Compound  Symmetry  Case  Method  Remark  Result
K₂ZrGe₂O₆  C2/m  -  ML-r²SCANh  -  electronic dielectric constant 3.21
Mg₂TiCu₂P₂O₁₂  Pmc2₁  -  ML-r²SCAN+U  -  hole effective mass 4.6 m_e
RuI3  Pmmn  -  ML-r²SCAN+rVV10  -  compression modulus 19.4 GPa
GdBiO₂Se  I4₁/amd  -  ML-HSE06  -  predicted band gap 2.00 eV
MgV2Ag3  Pc  -  ML-r2SCAN  -  room-temperature resistivity 34.0 micro-ohm cm
CaCuP  P63/mmc  La on Cu's site, in the growth that favours it most  ML-r²SCAN with HSE06 band edges  further charges may be stable  E_form (EF at midgap) 4.28 eV
Ni₅Sn₂  Cccm  -  ML-r2SCAN  -  plasma frequency 3.39 eV
ScWN₂(100)  Fd-3m  -  ML-RPBE  -  CO adsorption energy (RPBE) -1.61 eV
InHf₆F₄(01-15)  R-3m  -  ML-PBEsol  -  specific surface energy 1.08 J m⁻²
In₀.₁₂₅Ga₀.₈₇₅As₀.₀₆₂₅P₀.₉₃₇₅/AlₓGa₁₋ₓP (x = 0.75) heterojunction on a (001) GaP substrate  -  -  ML-HSE06 + spin-orbit coupling  this method failed a lab check  VBM of In₀.₁₂₅Ga₀.₈₇₅As₀.₀₆₂₅P₀.₉₃₇₅ relative to Al₀.₇₅Ga₀.₂₅P 0.57 eV
ScCo₂Al₁₀  Fmmm  -  ML-r2SCAN  -  plasma frequency 3.62 eV
Zn₃Sb₂P₄  I-4  -  ML-optB86b-vdW  -  ΔHf -0.10 eV atom⁻¹